ML-r2SCAN+U and HSE06 gives triclinic Bi4Cu3V2O14 [P-1] a vibrational frequency with the highest IR intensity of 769 1/cm.

ML-r2SCAN+U and HSE06 gives tetragonal GeIn2F6 [I-4] a vibrational frequency with the highest IR intensity of 572 1/cm.

ML-r2SCAN and HSE06 predicts that trigonal CaPtIrO6 [P312] has a vibrational frequency with the highest IR intensity of 534 1/cm.

ML-r2SCAN+rVV10 and PBEsol+U predicts that Mn2Ga4Sb4Se11S3 [P1] has a vibrational frequency with the highest IR intensity of 222 1/cm.

ML-r2SCAN and HSE06 gives orthorhombic Gd7LaO12 [I212121] a vibrational frequency with the highest IR intensity of 267 1/cm.

ML-r2SCAN+U and HSE06 gives orthorhombic CoAlSiO5 [Pnnm] a vibrational frequency with the highest IR intensity of 876 1/cm.

ML-DFT-r2SCAN predicts that monoclinic In2SnAs4S12 [P21] has a vibrational frequency with the highest IR intensity of 266 1/cm.

ML-DFT-r2SCAN predicts that orthorhombic CoInO3 [Cmcm] has a vibrational frequency with the highest IR intensity of 497 1/cm.

ML-DFT-r2SCAN gives monoclinic AgRhF4 [P21/c] a vibrational frequency with the highest IR intensity of 532 1/cm.

ML-r2SCAN+U and HSE06 gives monoclinic Fr3K10Rb2V3P2O20 [Cc] a vibrational frequency with the highest IR intensity of 909 1/cm.

ML-DFT-r2SCAN gives cubic Hg4Al6O12Te [I-43m] a vibrational frequency with the highest IR intensity of 763 1/cm.

ML-DFT-r2SCAN predicts that orthorhombic K2Gd2Si3O10 [Fdd2] has a vibrational frequency with the highest IR intensity of 917 1/cm.

ML-DFT-r2SCAN predicts that monoclinic Na3Ca8BeB6N13 [P21] has a vibrational frequency with the highest IR intensity of 1779 1/cm.

ML-DFT-r2SCAN predicts that MgF2 [I41/amd] has a vibrational frequency with the highest IR intensity of 474 1/cm.

ML-DFT-r2SCAN predicts that monoclinic BiAuO2 [P21/m] has a vibrational frequency with the highest IR intensity of 265 1/cm.

ML-DFT-r2SCAN gives triclinic NaPaN2 [P-1] a vibrational frequency with the highest IR intensity of 318 1/cm.

ML-DFT-r2SCAN gives tetragonal Fr2RbHg2F7 [I4/mmm] a vibrational frequency with the highest IR intensity of 297 1/cm.

ML-r2SCAN and HSE06 gives CaMgCr8Cd2Se16 [F-43m] a vibrational frequency with the highest IR intensity of 249 1/cm.

ML-DFT-r2SCAN predicts that monoclinic BaZnGeO4 [P21/m] has a vibrational frequency with the highest IR intensity of 686 1/cm.

ML-DFT-r2SCAN predicts that monoclinic Nd2SrO4 [C2/m] has a vibrational frequency with the highest IR intensity of 230 1/cm.

ML-DFT-r2SCAN gives triclinic SrGe7P10 [P1] a vibrational frequency with the highest IR intensity of 337 1/cm.

ML-DFT-r2SCAN gives orthorhombic Rb2Al2Si3Se10 [Fdd2] a vibrational frequency with the highest IR intensity of 401 1/cm.

ML-DFT-r2SCAN predicts that monoclinic RaIn2Si3O10 [P21/m] has a vibrational frequency with the highest IR intensity of 954 1/cm.

ML-DFT-r2SCAN predicts that rhombohedral Cs2Pb(OH)6 [R-3] has a vibrational frequency with the highest IR intensity of 2706 1/cm.

ML-DFT-r2SCAN gives orthorhombic Rb2Al2Ti3O10 [Fdd2] a vibrational frequency with the highest IR intensity of 545 1/cm.

ML-DFT-r2SCAN predicts that triclinic LiMoO2(AsO4) [P-1] has a vibrational frequency with the highest IR intensity of 706 1/cm.

ML-r2SCAN+U and HSE06 predicts that tetragonal Sr3AsBiO7 [I4mm] has a vibrational frequency with the highest IR intensity of 351 1/cm.

ML-r2SCAN+rVV10 and r2SCAN predicts that Te2SO7 [Pmn21] has a vibrational frequency with the highest IR intensity of 919 1/cm.

ML-r2SCAN+rVV10 and r2SCAN gives rhombohedral TlDyS2 [R-3m] a vibrational frequency with the highest IR intensity of 180 1/cm.

ML-DFT-r2SCAN gives orthorhombic AgCu2AsS4 [Pmn21] a vibrational frequency with the highest IR intensity of 345 1/cm.

ML-r2SCAN+U and HSE06 gives triclinic GdCoF6 [P-1] a vibrational frequency with the highest IR intensity of 479 1/cm.

ML-PBEsol+U predicts that monoclinic Na2MnO2 [C2/c] has a vibrational frequency with the highest IR intensity of 418 1/cm.